Output of a DFT surrogate for real and hypothetical materials (not simulated directly)

amorphous Nb67S33 was studied in ML-r2SCAN+rVV10 (remark: a learned potential made the glass), where its mass per unit volume equals 7.1 g/cm³.
Within ML-r2SCAN+rVV10, non-crystalline HfO<sub>2</sub>-GeO<sub>2</sub>-La<sub>2</sub>O<sub>3</sub> (24.7 mol% GeO<sub>2</sub> and 12.4 mol% La<sub>2</sub>O<sub>3</sub>, balance HfO<sub>2</sub>) (remark: a learned potential made the glass) is found to have a mass per unit volume of 7.6 g/cm³.
amorphous Y80Hf20 oxynitride with 43% N was studied in ML-r2SCAN+rVV10 (remark: a learned potential made the glass), where its mass per unit volume equals 6.0 g/cm³.
amorphous Lu45As34Zr18S3 oxide was studied in ML-r2SCAN+rVV10 (remark: a learned potential made the glass), where its mass per unit volume equals 6.6 g/cm³.
Within ML-r2SCAN meta-GGA, amorphous W56Si44 (remark: a learned potential made the glass) is found to have a mass per unit volume of 13.0 g/cm³.
Within ML-r2SCAN+rVV10, non-crystalline ZrO<sub>2</sub>-Al<sub>2</sub>O<sub>3</sub>-HfO<sub>2</sub> (26.6 mol% HfO<sub>2</sub> and 15.6 mol% Al<sub>2</sub>O<sub>3</sub>, balance ZrO<sub>2</sub>) (remark: a learned potential made the glass) is found to have a mass per unit volume of 6.0 g/cm³.
non-crystalline In<sub>2</sub>O<sub>3</sub>-ZnO-Sc<sub>2</sub>O<sub>3</sub>-TiO<sub>2</sub> (27.6 mol% In<sub>2</sub>O<sub>3</sub>, 13.8 mol% TiO<sub>2</sub> and 10.3 mol% Sc<sub>2</sub>O<sub>3</sub>, balance ZnO) was studied in ML-r2SCAN+rVV10 (remark: a learned potential made the glass), where its mass per unit volume equals 5.8 g/cm³.
Within ML-r2SCAN+rVV10, amorphous Sb50Te31Se19 (remark: a learned potential made the glass) is found to have a mass per unit volume of 5.8 g/cm³.
Within ML-r2SCAN+rVV10, amorphous Ta68Y26Cu6 oxide (remark: a learned potential made the glass) is found to have a mass per unit volume of 7.3 g/cm³.
Within ML-r2SCAN+rVV10, non-crystalline Se<sub>96</sub>Sb<sub>4</sub> (remark: a learned potential made the glass) is found to have a mass per unit volume of 4.3 g/cm³.
Within ML-r2SCAN meta-GGA, a-Zr<sub>48</sub>Ni<sub>35</sub>Hf<sub>17</sub> (remark: a learned potential made the glass) is found to have a mass per unit volume of 8.6 g/cm³.
Within ML-r2SCAN+rVV10, amorphous Al44Zr23La19Sr14 oxide (remark: a learned potential made the glass) is found to have a mass per unit volume of 4.6 g/cm³.
a-Co<sub>44</sub>Fe<sub>36</sub>Mg<sub>12</sub>B<sub>8</sub> was studied in ML-r2SCAN meta-GGA (remark: a learned potential made the glass), where its mass per unit volume equals 7.0 g/cm³.
Within ML-r2SCAN+rVV10, non-crystalline WO<sub>3</sub>/Bi<sub>2</sub>O<sub>3</sub>-doped TiO<sub>2</sub> (10.9 mol% WO<sub>3</sub> and 8.7 mol% Bi<sub>2</sub>O<sub>3</sub>) (remark: a learned potential made the glass) is found to have a mass per unit volume of 5.3 g/cm³.
non-crystalline Ta<sub>2</sub>O<sub>5</sub>-doped HfO<sub>2</sub> (14.9 mol% Ta<sub>2</sub>O<sub>5</sub>) was studied in ML-r2SCAN+rVV10 (remark: a learned potential made the glass), where its mass per unit volume equals 9.1 g/cm³.
non-crystalline S<sub>41</sub>B<sub>36</sub>Ge<sub>23</sub> was studied in ML-r2SCAN+rVV10 (remark: a learned potential made the glass), where its mass per unit volume equals 3.1 g/cm³.
a-Ba<sub>39</sub>Ta<sub>32</sub>Sb<sub>15</sub>As<sub>14</sub> was studied in ML-r2SCAN+rVV10 (remark: a learned potential made the glass), where its mass per unit volume equals 6.8 g/cm³.
Within ML-r2SCAN+rVV10, amorphous Ga30Zn31Al21Ge18 oxide (remark: a learned potential made the glass) is found to have a mass per unit volume of 4.7 g/cm³.
Within ML-r2SCAN meta-GGA, a-Mo<sub>73</sub>Fe<sub>27</sub> (remark: a learned potential made the glass) is found to have a mass per unit volume of 9.5 g/cm³.
amorphous S46Ga54 was studied in ML-r2SCAN+rVV10 (remark: a learned potential made the glass), where its mass per unit volume equals 4.0 g/cm³.
Within ML-r2SCAN+rVV10, non-crystalline Si<sub>0.52</sub>Al<sub>0.48</sub>O<sub>0.56</sub>N<sub>0.8</sub> (remark: a learned potential made the glass) is found to have a mass per unit volume of 3.0 g/cm³.
a-Cr<sub>61</sub>Zr<sub>20</sub>Si<sub>10</sub>C<sub>9</sub> was studied in ML-r2SCAN meta-GGA (remark: a learned potential made the glass), where its mass per unit volume equals 6.1 g/cm³.
Within ML-r2SCAN+rVV10, amorphous Al77La19Hf4 oxide (remark: a learned potential made the glass) is found to have a mass per unit volume of 4.2 g/cm³.
Within ML-r2SCAN+rVV10, non-crystalline Ga<sub>0.1</sub>Se<sub>0.9</sub> (remark: a learned potential made the glass) is found to have a mass per unit volume of 4.3 g/cm³.